Neural-network predictions for known or invented materials

Task: estimate the ML-r²SCAN result for Hf₇Ti₃Be₇B₈ (space group P-1).
Answer: electrical resistivity at 300 K 33.6 μΩ cm

Q: What does ML-r²SCAN give for Ta₅Sb (space group P321)?
A: The electrical resistivity at 300 K is 102 μΩ cm.

Q: What does ML-r²SCAN give for La₅RuAg₂ (space group Pbam)?
A: The electrical resistivity at 300 K is 200 μΩ cm.

Task: estimate the ML-PBEsol result for ReGe₂IrW₂ (space group P3m1).
Answer: electrical resistivity at 300 K 42.2 μΩ cm

Task: estimate the ML-r²SCAN result for LaAg₂Zn₃ (space group P6/mmm).
Answer: electrical resistivity at 300 K 26.7 μΩ cm

Q: What does ML-r²SCAN give for LaNiAlN (space group P4/nmm)?
A: The electrical resistivity at 300 K is 30.3 μΩ cm.

Task: estimate the ML-r²SCAN result for Ho₅In₄Ag₆Pt₁₀ (space group P2/m).
Answer: electrical resistivity at 300 K 24.0 μΩ cm

Q: What does ML-r²SCAN give for Zr₂Cu₂Ge₂AsP (space group Cmmm)?
A: The electrical resistivity at 300 K is 19.2 μΩ cm.

Q: What does ML-r²SCAN give for Si₆V₁₆Ge₇ (space group Fm-3m)?
A: The electrical resistivity at 300 K is 128 μΩ cm.

Q: What does ML-r²SCAN give for Y₃Mg₃C (space group Fd-3m)?
A: The electrical resistivity at 300 K is 124 μΩ cm.

Task: estimate the ML-r²SCAN result for Y2HfN3 (space group P-3m1).
Answer: electrical resistivity at 300 K 16.0 μΩ cm

Task: estimate the ML-r²SCAN result for Hf₃ZrTi₃Be₃CoB₁₀ (space group P3m1).
Answer: electrical resistivity at 300 K 23.7 μΩ cm

Task: estimate the ML-r²SCAN result for Dy9Be3In6CoSn9 (space group Cm).
Answer: electrical resistivity at 300 K 49 μΩ cm

Q: What does ML-PBEsol + spin-orbit coupling give for rock-salt scandium(II) oxide?
A: The electrical resistivity at 300 K is 22.5 μΩ cm.

Q: What does ML-r²SCAN give for Nd₃Bi₄B₁₂Ir₈ (space group P4₂/n)?
A: The electrical resistivity at 300 K is 105 μΩ cm.

Task: estimate the ML-PBEsol result for Y₂Ga₃Sn₅ (space group Cmc2₁).
Answer: electrical resistivity at 300 K 49 μΩ cm

Task: estimate the ML-PBEsol result for Ca₃MgMn₃Pd₅ (space group Immm).
Answer: electrical resistivity at 300 K 23.8 μΩ cm

Task: estimate the ML-r²SCAN result for Ta2NbW3 (space group C2).
Answer: electrical resistivity at 300 K 7.9 μΩ cm

Task: estimate the ML-PBEsol result for molybdenum mononitride (space group P6₃/mmc).
Answer: electrical resistivity at 300 K 15.3 μΩ cm

Task: estimate the ML-r²SCAN result for Nd₂Ir (space group Pnma).
Answer: electrical resistivity at 300 K 101 μΩ cm

Q: What does ML-r²SCAN give for Ba₅Ca₂Si₃Rh₃W₃ (space group C2/m)?
A: The electrical resistivity at 300 K is 106 μΩ cm.

Q: What does ML-r²SCAN give for YTaS2 (space group P-6m2)?
A: The electrical resistivity at 300 K is 50 μΩ cm.

Task: estimate the ML-r²SCAN result for AlVHgRu (space group P4/nmm).
Answer: electrical resistivity at 300 K 32.7 μΩ cm

Q: What does ML-r²SCAN give for Al₁₂Zr₃₅N₂₅ (space group C2/m)?
A: The electrical resistivity at 300 K is 86 μΩ cm.